ML-r²SCAN predicts that Al2O3-SrO-SiO2 glass (molar ratio 35.1:54.1:10.8) (remark: a learned potential made the glass) has a predicted E_g including tail states of 3.86 eV.
ML-r2SCAN+rVV10 predicts that Tl2CdSnCl6 in #15 has an effective mass (holes) of 1.28 mₑ.
ML-r2SCAN+rVV10 gives a Sb(0001) contact to ML MoS2 a work of separation without relaxation of 0.26 J m⁻².
ML-r²SCAN predicts that Zn2Al2O5 in R3m has a low-frequency dielectric constant of 10.0.
ML-r2SCAN+rVV10 gives Mg4In5 (111) in #65 an E_vac − E_F of 3.89 eV.
ML-r²SCAN gives K2SrTi2Te3O15 in #194 an ε_∞ (r2SCAN) of 3.71.
ML-r²SCAN gives amorphous Hf27As18Si11S44 (remark: a learned potential made the glass) a static relative permittivity of 15.2.
ML-r²SCAN gives V3Ir on top of Si(100) an interface energy of 0.93 J m⁻².
ML-r2SCANh predicts that Y2MgTaO5N in #4 has a predicted band gap E_g of 4.78 eV.
ML-PBEsol predicts that Hf2NbN2 in #160 has a formation enthalpy of -1.46 eV/atom.
ML-r²SCAN predicts that the (010) face of strontium magnesium fluoride (SrMgF4) in #36 (from the bulk band edges) has an E_vac − E_VBM of 8.91 eV.
ML-r²SCAN predicts that CaHf4N6 (11-1) in #10 has a surface energy γ of 1.27 J m⁻².